# Estimates from a network trained on simulations (not first-principles results)

compound	symmetry	system	functional	remark	result
Cd4SeS3	Pmn2_1, no. 31	Li at the Cd position (Li_{Cd})	ML-r2SCAN+rVV10 with HSE06 band edges	further charges may be stable	acceptor ionization energy (1-/0) 0.25 eV
CuHfO3	R-3	-	ML-HSE06, on the structure from r2SCAN+U	-	optical permittivity ε_opt 4.33
Al0.8125Ga0.1875As/In0.25Al0.75As0.625P0.375 on GaAs(001)	-	-	ML-HSE06 + SOC	this method failed a lab check	valence band offset of the first layer with respect to the second layer 0.08 eV
Hf24GeSi7O64	P-42m	-	ML-DFT (r2SCAN)	-	shear modulus G 76 GPa
two-layer Pt2AsS2 slab	-	-	ML-r2SCAN+rVV10	this method failed a lab check	ideal work of separation 0.474 J m-2
Na2Li2Y4O11·2H2O	P-1	-	ML-r2SCAN+rVV10	-	incompressibility 69 GPa
SrCaZnN2	P3m1	-	ML-DFT (r2SCAN)	without LO-TO splitting	highest-frequency Γ mode without LO–TO splitting 510 1/cm
Lu3Y deposited on a-HfO2, with 2 O/nm² at the interface	-	-	ML-DFT (r2SCAN)	a learned potential made the glass; this method failed a lab check	metal gate effective work function 3.35 eV
SnS	Pnma, no. 62	-	ML-r2SCAN+rVV10	-	mean κ_lat at room temperature with no phonon–isotope scattering (r2SCAN phonon BTE) 2.50 W/m-K
CuInSi2Sc4	I-4m2, no. 119	-	ML-r2SCAN+rVV10	-	shear modulus G 48.0 GPa
amorphous Ge49Zn35W16 oxide	-	-	ML-r2SCAN with HSE06's shift	a learned potential made the glass; this method failed a lab check	estimated optical band gap E_g from the Tauc plot 4.22 eV
NaCd2AlO4	I-42m, no. 121	Al vacancy (V_{Al})	ML-hybrid DFT (HSE06)	further charges may be stable	transition level ε(0/1+) measured from the VBM 1.69 eV
NaNbS6	Cc, no. 9	antisite S on the Na sublattice (S_{Na})	ML-DD-RSH-CAM	further charges may be stable	transition level ε(0/1+) measured from the VBM 0.90 eV
Sb(0001) in contact with lithium niobate-type LiTaO3(10−10)	-	-	ML-r2SCAN+rVV10 with HSE06 band edges	-	n-type barrier height 1.78 eV
Pa4MnFe3Si8	P-6m2, no. 187	-	ML-r2SCAN, quasi-harmonic to first order	-	r²SCAN orientation-averaged coefficient of linear thermal expansion at room temperature 9.7 ppm/°C
Au(111) in contact with rock salt-type ZrC(110)	-	-	ML-r2SCAN+rVV10	this method failed a lab check	work of separation W_sep 3.02 J m-2